# Approximate values from a learned model for materials that may not exist

## HfFeAl5 intermetallic [P4/mmm]
ML-r²SCAN results
optical dielectric constant (real part, 633 nm): 3.0

## Zn45Re2Mo intermetallic [Fm-3m]
ML-r²SCAN results
optical dielectric constant (real part, 633 nm): -0.7

## ZrTi3Nb4N4 [P4/nmm]
ML-r²SCAN results
optical dielectric constant (real part, 633 nm): -3.3

## Pd7Bi2 [P42/mnm]
ML-r²SCAN results
optical dielectric constant (real part, 633 nm): -7.7

## Ti6Pd7RuPt4S6 [P4/nmm]
ML-r²SCAN results
optical dielectric constant (real part, 633 nm): 6.3

## TaFeNiPt intermetallic [F-43m]
ML-r²SCAN results
optical dielectric constant (real part, 633 nm): 4.1

## Y4Pt3Ga16 [P4/mmm]
ML-r²SCAN results
optical dielectric constant (real part, 633 nm): 0.8

## Y2Rh3In intermetallic [P-3m1]
ML-r²SCAN results
optical dielectric constant (real part, 633 nm): -2.8

## La3Sc6MnPd2 intermetallic [Cmc2_1]
ML-r²SCAN results
optical dielectric constant (real part, 633 nm): -4.9

## Li4SnSb [F-43m]
ML-r²SCAN results
optical dielectric constant (real part, 633 nm): 4.2

## ScZn8In3Rh3Au7 [R-3m]
ML-r²SCAN results
optical dielectric constant (real part, 633 nm): -8.8

## FeIr7 intermetallic [Fm-3m]
ML-r²SCAN results
optical dielectric constant (real part, 633 nm): -22.0

## magnesium gold germanide (Mg5Au2Ge2) [Cmce]
ML-r²SCAN results
optical dielectric constant (real part, 633 nm): -9.4

## LaCaNiIn3 intermetallic [Pmma]
ML-r²SCAN results
optical dielectric constant (real part, 633 nm): -3.3

## Mg3AgZn intermetallic [Fmmm]
ML-r²SCAN results
optical dielectric constant (real part, 633 nm): -27.0

## Zr4InGaIr5 intermetallic [P-3m1]
ML-r²SCAN results
optical dielectric constant (real part, 633 nm): 8.4

## Mg4ZrPt15 intermetallic [P4/mmm]
ML-r²SCAN results
optical dielectric constant (real part, 633 nm): 2.5

## ScZr2Pt2 intermetallic [I4/mcm]
ML-r²SCAN results
optical dielectric constant (real part, 633 nm): -2.8

## ThRh3Au2 intermetallic [Cmmm]
ML-r²SCAN results
optical dielectric constant (real part, 633 nm): -4.8

## barium scandium silicide (Ba3Sc4Si4) [Immm]
ML-r²SCAN results
optical dielectric constant (real part, 633 nm): 7.9

## BaSrAg10 intermetallic [Pmmm]
ML-r²SCAN results
optical dielectric constant (real part, 633 nm): -12.2

## strontium nickel palladium germanide (Sr2Ni3PdGe4) [P-4m2]
ML-r²SCAN results
optical dielectric constant (real part, 633 nm): -8.2

## ZrNiAuAl intermetallic [P6_3mc]
ML-r²SCAN results
optical dielectric constant (real part, 633 nm): 13.5

## CaAg6Zn6 intermetallic [Immm]
ML-r²SCAN results
optical dielectric constant (real part, 633 nm): -20.7